- Cs3NbSe4 (space group Pnma, #62): ML-r²SCAN electron band mass 2.7 m0
- Sr2InGaN (space group P2_1/m, #11): ML-r²SCAN+rVV10 estimated VBM–CBM gap 0.0 eV